{"compound": "ZnTiO3(10−14) with an Ir(111) overlayer", "method": "ML-r2SCAN+rVV10", "remark": "this method failed a lab check", "interfacial work of separation [J/m2]": 1.4}
{"compound": "Ca5Nb4O15", "space_group": "No. 165", "method": "ML-hybrid DFT (HSE06)", "ε∞": 4.3}
{"compound": "junction between InP and Zn0.75Mg0.25S0.4375Te0.5625 (substrate: ZnTe(110))", "method": "ML-HSE06+SOC", "remark": "this method failed a lab check", "valence band offset of InP with respect to Zn0.75Mg0.25S0.4375Te0.5625 [eV]": 0.1}
{"compound": "GaBO3 (gallium borate)", "space_group": "No. 167", "system": "interstitial Ni", "method": "an ML model of the study of a defect (r2SCAN, against HSE06's band edges)", "remark": "further charges may be stable", "E_form (mid-gap Fermi level, growth conditions favoring the defect) [eV]": 3.4}
{"compound": "junction between AlxGa1−xAs (x = 0.6875) and InxAl1−xP (x = 0.375) (substrate: In0.375Ga0.625As(001))", "method": "ML-HSE06+SOC", "remark": "this method failed a lab check", "conduction band offset of In0.375Al0.625P with respect to Al0.6875Ga0.3125As [eV]": -0.2}
{"compound": "Ba2GeTe2Se2", "space_group": "No. 11", "method": "ML-r2SCAN and r2SCAN+rVV10", "static dielectric constant": 13}
{"compound": "film of LaBi(100) (Fm-3m) on ZnWO4(010) (P2/c)", "method": "ML-r2SCAN+rVV10", "remark": "this method failed a lab check", "interfacial work of separation [J/m2]": 0.7}
{"compound": "PbF2(111) with a Be(0001) overlayer", "method": "ML-r2SCAN+rVV10 with HSE06 band edges", "Ec − EF at the interface [eV]": 2.4}